Estimates for ideal, clean interfaces

We ran estimated r²SCAN+rVV10 on a LaGa$_{2}$(10$\bar{1}$2)/YGe$_{3}$(010) junction and found that its work of separation (WoS) is 2.28 J m-2. We ran estimated r²SCAN+rVV10 on Pm-3m TiTc(100) on P-31c Ti6O(10-10) and found that its work of separation (WoS) is 5.52 J m-2. When a NbP(001)/CdAs$_{2}$O$_{6}$(10$\bar{1}$0) junction is calculated with estimated r²SCAN+rVV10 (remark: this method failed a lab check: work of separation), the work of separation (WoS) is 4.35 J m-2. When a Ca$_{2}$Si(100)/rhombohedral Ga$_{2}$O$_{3}$(10$\bar{1}$1) junction is calculated with estimated r²SCAN+rVV10, the work of separation (WoS) is 2.42 J m-2. When a Ti(10$\bar{1}$1)/Nb$_{3}$B$_{4}$(001) junction is calculated with estimated r²SCAN+rVV10, the work of separation (WoS) is 4.78 J m-2. We ran estimated r²SCAN+rVV10 on a V(100)/VS$_{4}$(010) junction (remark: this method failed a lab check: work of separation) and found that its work of separation (WoS) is 5.23 J m-2. When a TiSi$_{2}$(001) (Fddd)/CuAu$_{3}$(111) junction is calculated with estimated r²SCAN+rVV10, the work of separation (WoS) is 2.89 J m-2. When a MoSi$_{2}$(101)/PaN(111) junction is calculated with estimated r²SCAN+rVV10, the work of separation (WoS) is 3.92 J m-2. We ran estimated r²SCAN+rVV10 on a TbHg(110)/Ca$_{2}$Ge(011) junction (remark: this method failed a lab check: work of separation) and found that its work of separation (WoS) is 1.46 J m-2. We ran estimated r²SCAN+rVV10 on an Y$_{5}$Ge$_{3}$(0001)/AcH$_{2}$(111) junction and found that its work of separation (WoS) is 1.45 J m-2. When a PdGe(101)/KInTe$_{2}$(100) junction is calculated with estimated r²SCAN+rVV10 (remark: this method failed a lab check: work of separation), the work of separation (WoS) is 0.86 J m-2. We ran estimated r²SCAN+rVV10 on a Ti(0001)/NiGe(011) (MnP type) stack (remark: this method has passed no lab check, and failed one on pairs that react) and found that its interfacial cleavage energy is 3.8 J m-2.